Surrogate-model predictions

Cd on W's site next to S on Se's site in 2H-WSe2 (space group P63/mmc) was studied in ML-estimated DFT-HSE06, where its binding energy of the complex (neutral defects, positive = bound) equals 0.37 eV.
The Ge_C–O_C center in 4H-silicon carbide was studied in ML-DFT-HSE06, where its binding energy of the complex (neutral defects, positive = bound) equals 0.92 eV.